- La2As3Si2 [C2/m]: ML-r2SCAN (remark: without LO-TO splitting) highest optical phonon frequency at Γ 429 1/cm
- FeSn on InAlAs2(110): ML-r2SCAN interfacial energy σ 1.37 J/m²
- BeF₂(101̄1) on a hexagonal Si₃N₄(112̄0) substrate, coincidence cell 3: ML-r2SCAN+rVV10 (remark: this method failed a lab check) interface separation energy 1.97 J/m²
- tetragonal Ac1 Al1 O5 Sr2 [I4/mcm, no. 140]: ML-HSE06 ε∞ 3.52
- triclinic Cu3 In1 Rb1 Sb1 Te5 [P1̄, no. 2]: ML-r2SCANh static k value 17.9
- orthorhombic Se1 Sn3 Te2 [Pmmn, no. 59]: ML-r2SCAN+rVV10 formation energy per atom -0.30 eV/atom
- monoclinic Ba2 F10 Mg3 [C2/m, no. 12]: ML-r2SCAN me* 0.53 mₑ
- orthorhombic Rh1 Sc4 Te1 [Pnma, no. 62], (210)-oriented surface: ML-r2SCAN+rVV10 work function Φ 3.47 eV
- hexagonal Ti [P6₃/mmc, no. 194], Fe in dilute solid solution: ML-r2SCAN impurity solution energy relative to its pure element 0.63 eV
- monoclinic C1 K1 O3 [C2/c, no. 15]: ML-r2SCAN hole effective mass 14.3 mₑ
- tetragonal Be1 C1 Ca2 Pt1 [P4̄m2, no. 115]: ML-HSE06 estimated electronic band gap 0.00 eV
- Ni2MgTiS4 [R-3m]: ML-r2SCAN+rVV10 formation energy per atom -1.03 eV/atom